Estimates, from a fitted model

Columns: ML-estimated formation enthalpy [eV/atom]; ML-estimated thermal conductivity k [W/(m K)]
CrMoS5 is -0.64, 3.56
TeCl2 is -0.51, 1.22
As0.1P1.9N0.86 is -0.03, 12.1
KCrF4 is -3.09, 2.34
CdHg3Br5 is -0.67, 0.371
HfRb4I5 is -1.41, 0.55
Ti0.9566V0.0503S2 (P-3m1) is -1.42, 4.74
Rb2TiI6 is -1.26, 0.451
CdAl2Cu is -0.10, 80
Na2PdBr4 is -1.27, 1.03
NaGdTa2F14 is -3.63, 1.36
Zr6Ge5 is -0.96, 10.6
Sm2Cl4O9 is -1.16, 1.70
SiSO (R3m) is -1.93, 6.8
Sc2Ge is -0.88, 5.4
Zn2GeS4 is -0.79, 3.53